Surrogate-model predictions

ML-HSE06 run on monoclinic HfO2, Mn_Hf–S_O pair finished: binding energy (positive if they attract) (Fermi level at the conduction band's bottom) = 1 eV
surrogate HSE06 run on α-quartz GeO2 (P3121), Hf on Ge's site next to Ta on Ge's site finished: binding energy (positive if they attract) (Hf_Ge(0) + Ta_Ge(+1) → Hf_Ge–Ta_Ge(+1)) = 0.15 eV
surrogate HSE06 run on β-Ga2O3 (C2/m), interstitial H next to interstitial Ni finished: binding energy (positive if they attract) (H_i(+1) + Ni_i(+2) → H_i–Ni_i(+3)) = -0.66 eV
ML-predicted HSE06 run on sphalerite ZnTe, Sc_Zn–Cu_i pair finished: binding energy (positive if they attract) (Sc_Zn(+1) + Cu_i(-1) → Sc_Zn–Cu_i(0)) = 0.73 eV
ML-estimated HSE06 run on alpha-SnO, C_O–Sc_Sn pair finished: binding energy (positive if they attract) (C_O(0) + Sc_Sn(-1) → C_O–Sc_Sn(-1)) = 0.05 eV
ML-predicted HSE06 run on C (Fd-3m), N on C's site next to interstitial vanadium (V, which isn't a vacancy) finished: binding energy (positive if they attract) (between neutral defects) = 3.8 eV
ML-estimated HSE06 run on hafnon (HfSiO4), Fe_Si–Zn_Hf pair finished: binding energy (positive if they attract) (Fe_Si(-2) + Zn_Hf(-2) → Fe_Si–Zn_Hf(-4)) = -1.13 eV
surrogate HSE06 run on alpha-quartz SiO2 (P3221), P_O–V_Si pair finished: binding energy (positive if they attract) (between neutral defects) = 7.64 eV
ML-predicted HSE06 run on wurtzite BeO, N_O–V_Be pair finished: binding energy (positive if they attract) (Fermi level at mid-gap) = -1.52 eV
ML-estimated HSE06 run on HfZrO4 (Pc), Ta_Hf–Zn_Zr pair, chemically ordered alloy finished: binding energy (positive if they attract) (Ta_Hf(+1) + Zn_Zr(-1) → Ta_Hf–Zn_Zr(0)) = 0.41 eV
estimated HSE06 run on wurtzite GaN (P63mc), Li on Ga's site next to interstitial Ga finished: binding energy (positive if they attract) (Li_Ga(-2) + Ga_i(+3) → Li_Ga–Ga_i(+1)) = 5.58 eV
ML-HSE06 run on zinc-blende GaAs, Cl_As–Li_Ga pair finished: binding energy (positive if they attract) (Cl_As(+2) + Li_Ga(-2) → Cl_As–Li_Ga(0)) = 2.01 eV